Estimated by a model fitted to DFT

Task: estimate the surrogate r2SCAN+rVV10 result for cubic MgPd(100)/delafossite PtCoO₂(11-20).
Answer: interface separation energy 2.9 J m-2

Task: estimate the surrogate r2SCAN+rVV10 result for hexagonal Ru(0001)/tetragonal NbTe₄(111).
Answer: interface separation energy 2.6 J m-2

Q: What does surrogate r2SCAN+rVV10 give for cubic LaTe(100)/B1 NdTe(100)?
A: The interface separation energy is 1.2 J m-2.

Task: estimate the surrogate r2SCAN+rVV10 result for cubic Fe(110)/cubic FeSi(110) (remark: this method failed a lab check: work of separation).
Answer: interface separation energy 3.9 J m-2

Q: What does surrogate r2SCAN+rVV10 give for Im-3m Fe(111) on P63/mcm Hf5Si3(0001)?
A: The interface separation energy is 3.9 J m-2.

Q: What does surrogate r2SCAN+rVV10 give for Au(001) on WC-ended W2C(110) (ζ-Fe2N structure) (remark: this method has passed no lab check, and failed one on pairs that react)?
A: The work of interfacial separation per unit area is 3.1 J m-2.

Q: What does surrogate r2SCAN+rVV10 give for face-centered cubic Pb(111)/B1 MgO(100) (remark: this method failed a lab check: work of separation)?
A: The interface separation energy is 0.4 J m-2.

Task: estimate the surrogate r2SCAN+rVV10 result for P21/m TiS3(001) on Pnma Sr3GeO(010).
Answer: interface separation energy 0.9 J m-2

Task: estimate the surrogate r2SCAN+rVV10 result for cubic AlAs(100)/tetragonal Ba₃In₂O₆(001).
Answer: interface separation energy 1.5 J m-2

Q: What does surrogate r2SCAN+rVV10 give for monoclinic Ca₃V₂O₈(11-2)/tetragonal CuGaSe₂(103)?
A: The interface separation energy is 0.9 J m-2.

Q: What does surrogate r2SCAN+rVV10 give for Pb(111) in contact with MoC(10−11) (remark: this method has passed no lab check, and failed one on pairs that react)?
A: The work of interfacial separation per unit area is 1.8 J m-2.

Task: estimate the surrogate r2SCAN+rVV10 result for hexagonal Mg(0001)/Pu2C3-type Y₂C₃(100).
Answer: interface separation energy 1.3 J m-2

Task: estimate the surrogate r2SCAN+rVV10 result for I-42m Cu2ZnSiTe4(110) on Pnma LaYO3(001).
Answer: interface separation energy 0.9 J m-2

Task: estimate the surrogate r2SCAN+rVV10 result for P63/mmc PtSn(10-10) on Fm-3m NbN(100).
Answer: interface separation energy 1.3 J m-2

Q: What does surrogate r2SCAN+rVV10 give for hexagonal PdTe(10-10)/orthorhombic YGe₃(021)?
A: The interface separation energy is 1.2 J m-2.

Task: estimate the surrogate r2SCAN+rVV10 result for hexagonal InN(11-20)/cubic KMgF₃(110).
Answer: interface separation energy 0.9 J m-2

Q: What does surrogate r2SCAN+rVV10 give for chalcopyrite-type ZnSnSb₂(110)/cubic PbSe(100)?
A: The interface separation energy is 0.6 J m-2.

Task: estimate the surrogate r2SCAN+rVV10 result for Pbcn W2C(010) on P-3m1 Pr2O2Se(0001) (remark: this method failed a lab check: work of separation).
Answer: interface separation energy 2.3 J m-2

Task: estimate the surrogate r2SCAN+rVV10 result for Pm-3n Mo3Si(100) on C2/m Nb2Se(001).
Answer: interface separation energy 2.2 J m-2

Task: estimate the surrogate r2SCAN+rVV10 result for tetragonal Ta₂B(001)/orthorhombic perovskite BaTiO₃(100) (remark: this method failed a lab check: work of separation).
Answer: interface separation energy 3.3 J m-2

Task: estimate the surrogate r2SCAN+rVV10 result for cubic LaMg(111)/cubic AcH₂(111).
Answer: interface separation energy 1.2 J m-2

Task: estimate the surrogate r2SCAN+rVV10 result for trigonal Ta₂C(0001)/body-centered tetragonal Pa(110).
Answer: interface separation energy 4.6 J m-2

Task: estimate the surrogate r2SCAN+rVV10 result for Au(001) in contact with Ti-terminated TiB₂(0001) (remark: this method has passed no lab check, and failed one on pairs that react).
Answer: work of interfacial separation per unit area 4.4 J m-2

Q: What does surrogate r2SCAN+rVV10 give for orthorhombic CaBr₂(110)/trigonal Nd₂O₂S(0001)?
A: The interface separation energy is 0.4 J m-2.